Neural-network predictions for known or invented materials (not calculations)

Within ML-r²SCAN+rVV10, LiIn4Sb3TeS (Imm2) (temperature: 300) is found to have a lattice contribution to the thermal conductivity at 300 K (directional average, single isotope per element, r2SCAN + BTE) of 5 W/(m K).
pyrochlore TlNbO3 (evaluated at temperature T = 300 K) was studied in ML-r²SCAN+rVV10, where its κ_lat without phonon-isotope scattering equals 2.0 W/(m K).
Within ML-r2SCAN meta-GGA, Cs2RbTlV2P2S12 (P-1) (at 300 K) is found to have a κ_lat without phonon-isotope scattering of 0.3 W/(m K).
Within ML-r2SCAN meta-GGA, Bi6WO12 (R-3) (temperature: 300) is found to have a lattice contribution to the thermal conductivity at 300 K (directional average, single isotope per element, r2SCAN + BTE) of 1.8 W/(m K).
Within ML-r2SCAN meta-GGA, Li2Ga3SbO8 (R3c) is found to have a lattice contribution to the thermal conductivity at 300 K (directional average, single isotope per element, r2SCAN + BTE) of 10 W/(m K).
AgRhS2 (P21/m) (evaluated at temperature T = 300 K) was studied in ML-r2SCAN meta-GGA, where its κ_lat without phonon-isotope scattering equals 12 W/(m K).
Within ML-r2SCAN meta-GGA, Ga4B6O15 (R3) (temperature: 300) is found to have a lattice contribution to the thermal conductivity at 300 K (directional average, single isotope per element, r2SCAN + BTE) of 8 W/(m K).
Within ML-r²SCAN+rVV10, AgAsSe2 (R-3) (temperature: 300) is found to have a lattice contribution to the thermal conductivity at 300 K (directional average, single isotope per element, r2SCAN + BTE) of 0.5 W/(m K).
Within ML-r²SCAN+U, MnGdFe2O5 (Fmm2) (evaluated at temperature T = 300 K) is found to have a κ_lat without phonon-isotope scattering of 4 W/(m K).
Within ML-r2SCAN meta-GGA, Sr6AlGa(BO3)6 (R-3) is found to have a lattice contribution to the thermal conductivity at 300 K (directional average, single isotope per element, r2SCAN + BTE) of 3 W/(m K).
Nd2Te3 (Fddd) was studied in ML-r2SCAN meta-GGA, where its lattice contribution to the thermal conductivity at 300 K (directional average, single isotope per element, r2SCAN + BTE) equals 2.1 W/(m K).
Within ML-r²SCAN+rVV10, PbTeSe3 (P-421m) (evaluated at temperature T = 300 K) is found to have a κ_lat without phonon-isotope scattering of 0.5 W/(m K).
Within ML-r2SCAN meta-GGA, SrGe3O6 (P312) (temperature: 300) is found to have a lattice contribution to the thermal conductivity at 300 K (directional average, single isotope per element, r2SCAN + BTE) of 7 W/(m K).
Within ML-r²SCAN+U, FeNbO4 (P2/c) (at 300 K) is found to have a κ_lat without phonon-isotope scattering of 8 W/(m K).
NaBiO2 (Pna21) (temperature: 300) was studied in ML-r2SCAN meta-GGA, where its lattice contribution to the thermal conductivity at 300 K (directional average, single isotope per element, r2SCAN + BTE) equals 2.4 W/(m K).
PdSnS (P213) (temperature: 300) was studied in ML-r²SCAN+rVV10, where its lattice contribution to the thermal conductivity at 300 K (directional average, single isotope per element, r2SCAN + BTE) equals 14 W/(m K).
Na2BiScTe4 (P2/m) (evaluated at temperature T = 300 K) was studied in ML-r²SCAN+rVV10, where its κ_lat without phonon-isotope scattering equals 1.6 W/(m K).
Within ML-r2SCAN meta-GGA, Al2Si2Ag2Te2Se9 (I-42m) (temperature: 300) is found to have a lattice contribution to the thermal conductivity at 300 K (directional average, single isotope per element, r2SCAN + BTE) of 0.7 W/(m K).
Sc6Ti2Si3O19 (P21/m) was studied in ML-r2SCAN meta-GGA, where its lattice contribution to the thermal conductivity at 300 K (directional average, single isotope per element, r2SCAN + BTE) equals 4 W/(m K).
Within ML-r²SCAN+rVV10, Rb2Ce2S5 (Cmce) (temperature: 300) is found to have a lattice contribution to the thermal conductivity at 300 K (directional average, single isotope per element, r2SCAN + BTE) of 1.4 W/(m K).
Within ML-r²SCAN+D4, GeS (Pnma) is found to have a lattice contribution to the thermal conductivity at 300 K (directional average, single isotope per element, r2SCAN + BTE) of 6 W/(m K).
Within ML-r2SCAN meta-GGA, AgBi3O6 (P21/c) (temperature: 300) is found to have a lattice contribution to the thermal conductivity at 300 K (directional average, single isotope per element, r2SCAN + BTE) of 1.1 W/(m K).
Al2SiSe (I-42d) (evaluated at temperature T = 300 K) was studied in ML-r2SCAN meta-GGA, where its κ_lat without phonon-isotope scattering equals 20 W/(m K).
Within ML-r²SCAN+rVV10, AgMg2GaSe4 (I-42m) (evaluated at temperature T = 300 K) is found to have a κ_lat without phonon-isotope scattering of 2.4 W/(m K).
La3CuSnSe7 (P63) (at 300 K) was studied in ML-r²SCAN+rVV10, where its κ_lat without phonon-isotope scattering equals 1.3 W/(m K).
Within ML-r2SCAN meta-GGA, Be2Cu4B18O33 (P1) (temperature: 300) is found to have a lattice contribution to the thermal conductivity at 300 K (directional average, single isotope per element, r2SCAN + BTE) of 7 W/(m K).
Sr5Ca2MoP4N4 (C2/c) was studied in ML-r2SCAN meta-GGA, where its lattice contribution to the thermal conductivity at 300 K (directional average, single isotope per element, r2SCAN + BTE) equals 2.8 W/(m K).
Within ML-r2SCAN meta-GGA, Sr2ZrF8 (I-42m) is found to have a lattice contribution to the thermal conductivity at 300 K (directional average, single isotope per element, r2SCAN + BTE) of 2.0 W/(m K).
LaFeO3 (Pnma) (evaluated at temperature T = 300 K) was studied in ML-r²SCAN+U, where its κ_lat without phonon-isotope scattering equals 5 W/(m K).
Sc5B5Se8N2O4 (C2/m) (evaluated at temperature T = 300 K) was studied in ML-r2SCAN meta-GGA, where its κ_lat without phonon-isotope scattering equals 5 W/(m K).
Within ML-r2SCAN meta-GGA, BaFe(BO3)F2 (P63/m) (at 300 K) is found to have a κ_lat without phonon-isotope scattering of 2.4 W/(m K).
Within ML-r2SCAN meta-GGA, AgSnGe2O7 (C2) (evaluated at temperature T = 300 K) is found to have a κ_lat without phonon-isotope scattering of 2.4 W/(m K).